| Crystal | Space group | System | Theory | Remark | Result |
|---|---|---|---|---|---|
| Co3Fe4(TaO4)6 | P-1, no. 2 | - | ML-HSE | - | optical dielectric constant 4.94 |
| a-Ga21Si9Se70 | - | - | ML-r2SCAN with HSE06's shift | a learned potential made the glass; this method failed a lab check | estimated E_Tauc 1.62 eV |
| Ba3CaBe9GeN10 | C2, no. 5 | (100)-oriented surface | ML-r²SCAN | - | IP 2.20 eV |
| Na3LaAs2 | P-3m1, no. 164 | (10-12)-oriented surface, from the bulk band edges | ML-r²SCAN | - | IP 3.41 eV |